Estimated by a model fitted to DFT

Crystal; Method; Remark; Result
tetragonal CuAu(110)/cubic SrF2(110); ML-r²SCAN+rVV10; this method failed a lab check: work of separation; work of interfacial separation 0.49 J/m²
Fm-3m BaO(100) on P-4m2 InGaP2(001) [zincblende (100)]; ML-r²SCAN+rVV10; -; work of interfacial separation 1.3 J/m²
hexagonal Mg(10-10)/tetragonal BiOI(001); ML-r²SCAN+rVV10; this method failed a lab check: work of separation; work of interfacial separation 0.32 J/m²
antiperovskite Ti3InN(111)/tetragonal Ba2ZrO4(001); ML-r²SCAN+rVV10; this method failed a lab check: work of separation; work of interfacial separation 1.19 J/m²
cubic ScB12(100)/cubic LiBr(100); ML-r²SCAN+rVV10; this method failed a lab check: work of separation; work of interfacial separation 0.56 J/m²
P21/m MoTe2(001) on P-6m2 MoP(10-11); ML-r²SCAN+rVV10; -; work of interfacial separation 1.35 J/m²
CuPd(110) on TiSi(110) (FeB structure); ML-r²SCAN+rVV10; this method has passed no lab check, and failed one on pairs that react; work of separation (WoS) 3.38 J/m²
Ag(111) deposited on Al-ended aluminium diboride-type AlB2(0001); ML-r²SCAN+rVV10; this method has passed no lab check, and failed one on pairs that react; work of separation (WoS) 2.17 J/m²
Pnma LaAsTe(101) on P4/nbm BaAl2Te4(100); ML-r²SCAN+rVV10; -; work of interfacial separation 0.32 J/m²
Fm-3m Cu(100) on Pbam Ru5Si3(010); ML-r²SCAN+rVV10; -; work of interfacial separation 3.62 J/m²
tetragonal Hf2Si(001)/PbFCl-type BaHBr(001); ML-r²SCAN+rVV10; this method failed a lab check: work of separation; work of interfacial separation 0.66 J/m²
hexagonal Pd2Ge(10-10)/bcc Ta(110); ML-r²SCAN+rVV10; -; work of interfacial separation 4.27 J/m²
Fm-3m ThSe(100) on Pm-3m ErMg(100); ML-r²SCAN+rVV10; -; work of interfacial separation 1.49 J/m²
antifluorite Ir2P(110)/hexagonal TlInS2(10-12); ML-r²SCAN+rVV10; this method failed a lab check: work of separation; work of interfacial separation 1.6 J/m²
hexagonal NbAu2(11-20)/orthorhombic BaCl2(001); ML-r²SCAN+rVV10; this method failed a lab check: work of separation; work of interfacial separation 0.83 J/m²
cubic MgPd(110)/hexagonal Mo2GaC(10-10); ML-r²SCAN+rVV10; -; work of interfacial separation 1.86 J/m²
skutterudite CoSb3(110)/hexagonal CrSi2(10-10); ML-r²SCAN+rVV10; -; work of interfacial separation 2.69 J/m²
Cu3Au(111) on Si-ended V3Si(111) (A15 structure); ML-r²SCAN+rVV10; this method has passed no lab check, and failed one on pairs that react; work of separation (WoS) 3.25 J/m²
cubic Laves phase PrPt2(110)/cubic Co2MnGa(110); ML-r²SCAN+rVV10; -; work of interfacial separation 3.38 J/m²
Pnnm Zr2Se(110) on P41212 SiO2(001); ML-r²SCAN+rVV10; this method failed a lab check: work of separation; work of interfacial separation 2.74 J/m²
tetragonal Ta2B(101)/tetragonal W2B(101); ML-r²SCAN+rVV10; -; work of interfacial separation 7.54 J/m²
Pmn21 TaIrTe4(001) on Fm-3m NiSi2(111); ML-r²SCAN+rVV10; -; work of interfacial separation 0.57 J/m²
hexagonal SrPd5(11-21)/hexagonal Mg(10-10); ML-r²SCAN+rVV10; -; work of interfacial separation 2.92 J/m²
A15 Nb3Au(110)/orthorhombic PtSi(101); ML-r²SCAN+rVV10; -; work of interfacial separation 4.13 J/m²